# Values estimated by a neural network for materials that may not exist (not simulated directly)

We ran ML-r2SCAN meta-GGA on CoSbAs (P21/c) and found that its electronic band gap at the r2SCAN level without SOC is 0.18 eV.